Learned estimates of DFT results for known or invented materials.

[ML-HSE06 on a learned potential's paths] Zr2MgO4 in I41/a, magnesium vacancy migration, ion charge: 2, path: the easiest: diffusion barrier = 1.0 eV
[ML-r2SCAN on a learned potential's paths] ScBa7C48 in P2/c, C_i migration, path: the easiest: diffusion barrier = 1.0 eV
[ML-r2SCAN on a learned potential's paths] InPd in P63/mmc, Pd_i migration, path: the easiest: diffusion barrier = 0.7 eV
[ML-r2SCAN on a learned potential's paths] MgSr2Te3 in Pnma, Mg_i migration, ion charge: 2, path: the easiest: diffusion barrier = 0.5 eV